Surrogate-model predictions (not first-principles results)

With an ML model of the study of a defect (r2SCAN+rVV10, against HSE06's band edges, with one trapped carrier's self-interaction removed), we obtain for a Br interstitial in tetragonal AgGaMg₂Te₄ (I4̄2m, no. 121) (remark: further charges may be stable) a defect's formation energy in mid-gap, under the growth that favours it of 2.16 eV. With ML-r2SCAN with HSE06 band edges, we obtain for K-site Ba in tetragonal potassium hydrogen difluoride (KHF₂) (I4/mcm, no. 140) (in the growth limit that most favours this defect) (remark: further charges may be stable) a formation energy with Fermi level in mid gap of 0.40 eV. With ML-r2SCAN with HSE06 band edges, we obtain for O-site La in orthorhombic barium yttrium oxide (BaY₂O₄) (Pnma, no. 62) (in the growth limit that most favours this defect) (remark: further charges may be stable) a formation energy with Fermi level in mid gap of 2.13 eV. Calculations on a Tl vacancy defect in trigonal Ca₃InTe₄Tl (P3m1, no. 156) (in the growth limit that most favours this defect) with ML-r2SCAN+rVV10 with HSE06 band edges (remark: further charges may be stable) yield a formation energy with Fermi level in mid gap of -0.32 eV. Calculations on Sb-site Te in monoclinic RbSb₂ (C2/m, no. 12) (in the growth limit that most favours this defect) with ML-r2SCAN+rVV10 with HSE06 band edges (remark: further charges may be stable) yield a formation energy with Fermi level in mid gap of 1.03 eV. Calculations on Sc-site Al in orthorhombic scandium sesquisulfide (Sc₂S₃) (Fddd, no. 70) (in the growth limit that most favours this defect) with ML-r2SCAN with HSE06 band edges (remark: further charges may be stable) yield a formation energy with Fermi level in mid gap of 0.41 eV. With ML-r2SCAN with HSE06 band edges, we obtain for O-site Te in triclinic AlGa₇O₁₂ (P1̄, no. 2) (in the growth limit that most favours this defect) (remark: further charges may be stable) a formation energy with Fermi level in mid gap of 2.85 eV. Calculations on a Si vacancy defect in monoclinic GeSi₂Te₅ (C2/m, no. 12) (in the growth limit that most favours this defect) with ML-r2SCAN with HSE06 band edges (remark: further charges may be stable) yield a formation energy with Fermi level in mid gap of 1.06 eV. With an ML model of the study of a defect (r2SCAN, against HSE06's band edges), we obtain for S-site N in cubic BaCa₂S₄Sr (Fd3̄m, no. 227) (remark: further charges may be stable) a defect's formation energy in mid-gap, under the growth that favours it of 1.84 eV. With ML-r2SCAN+rVV10 with HSE06 band edges, we obtain for a Ca self-interstitial in monoclinic Ca₅SnTe₆ (C2/m, no. 12) (in the growth limit that most favours this defect) (remark: further charges may be stable) a formation energy with Fermi level in mid gap of 2.90 eV. Calculations on interstitial Ti in Na3SbO (Cmc21) with an ML model of the study of a defect (r2SCAN+rVV10, against HSE06's band edges) (remark: further charges may be stable) yield a defect's formation energy in mid-gap, under the growth that favours it of 4.95 eV. Calculations on Y-site Sr in orthorhombic MgO₄Y₂ (Cmcm, no. 63) with an ML model of the study of a defect (r2SCAN, against HSE06's band edges, with one trapped carrier's self-interaction removed) (remark: further charges may be stable) yield a defect's formation energy in mid-gap, under the growth that favours it of 0.44 eV.